Machine-learning estimates, not calculations

ML-predicted HSE06 run on o-HfO2 (Pca21), Sc substituting for Hf with Lu on the Hf sublattice as its nearest neighbour finished: binding energy (attraction positive) for Lu_Hf(-1) + Sc_Hf(-1) → Lu_Hf–Sc_Hf(-2) = -0.15 eV
ML-predicted HSE06 run on 4H-SiC, Sn on C's site next to a vacancy of Si finished: complex binding energy for total charge +1 = 4.69 eV